Properties predicted by machine learning (not first-principles results)

Compound  Symmetry  Case  Method  Remark  Result
Ca<sub>15</sub>CrNiRh<sub>10</sub>  P2/c, no. 13  -  ML-DFT-r2SCAN  -  interband ε2 (2 eV) 12.6
Pt<sub>6</sub>Cu<sub>5</sub>Sn  Immm, no. 71  -  ML-DFT-r2SCAN  -  reflectance (dip in reflectance) 52.7 %
CuMgInGa  I4/mmm, no. 139  -  ML-DFT-r2SCAN  -  interband ε2 (0.75 eV) 65
Sr<sub>2</sub>MgAs  Amm2, no. 38  -  ML-r²SCAN+rVV10  -  bulk over shear modulus 1.49
Ra<sub>3</sub>Sn<sub>2</sub>As<sub>4</sub>  P2<sub>1</sub>/c, no. 14  -  ML-r²SCAN+rVV10  -  longitudinal sound speed 3.25 km/s
ScInTe3  Cmc21  Ho on In's site, in the growth that favours it most  ML-r²SCAN+rVV10 with HSE06 band edges  further charges may be stable  formation energy with Fermi level at valence band top (charge -1) 2.23 eV
Mg<sub>3</sub>Si<sub>2</sub>Te<sub>6</sub>  P-31c, no. 163  -  ML-r²SCAN+rVV10  -  cohesive energy 3.31 eV/atom
Bi<sub>5</sub>Y<sub>3</sub>O<sub>12</sub>  I2<sub>1</sub>2<sub>1</sub>2<sub>1</sub>, no. 24  -  ML-DFT-r2SCAN  -  size of hydrostatic d 0.07 pC/N